SrGeF6 in Cm | ML-DFT (r2SCAN) | effective mass of holes in the c direction: 8.0 m_e
orthorhombic FrNaP3 in Fmmm, No. 69 | ML-DFT (r2SCAN) | effective mass of holes in the c direction: 1.16 m_e
monoclinic Mg4Zn3O7 in C2/m, No. 12 | ML-DFT (r2SCAN) | effective mass of holes in the c direction: 1.83 m_e
orthorhombic NaY(BH4)4 in Cmcm, No. 63 | ML-DFT (r2SCAN) | effective mass of holes in the c direction: 3.6 m_e
orthorhombic Li2FeF4 in Cmmm, No. 65 | ML-r²SCAN+U | effective mass of holes in the c direction: 13.8 m_e
protoenstatite (MgSiO3) | ML-r²SCAN+U | effective mass of holes in the c direction: 4.9 m_e
orthorhombic BaGa2Te4 in Pnma, No. 62 | ML-r²SCAN+rVV10 | effective mass of holes in the c direction: 1.01 m_e
orthorhombic Sc2HfO5 in Cmcm, No. 63 | ML-DFT (r2SCAN) | effective mass of holes in the c direction: 1.27 m_e
rhombohedral BaY2Se4 in R-3, No. 148 | ML-r²SCAN+rVV10 | effective mass of holes in the c direction: 1.08 m_e
triclinic CsKNaTaSe4 in P1, No. 1 | ML-r²SCAN+rVV10 | effective mass of holes in the c direction: 2.84 m_e
orthorhombic U2O5 in Pmmn, No. 59 | ML-r²SCAN+U+rVV10 | effective mass of holes in the c direction: 20.5 m_e
Na3Sb3Te2Se3S3O3 in R3m | ML-r²SCAN+rVV10 | effective mass of holes in the c direction: 4.4 m_e